Q: What does ML-RPBE give for a hexagonal Ga1 Ru1 Sc1(20-21) slab (space group P-62m)?
A: The hydrogen adsorption energy calculated with the RPBE functional is -0.74 eV.

Task: estimate the ML-DFT-r2SCAN result for BaSrNpBiO6 (space group P-1).
Answer: mh 4.6 m₀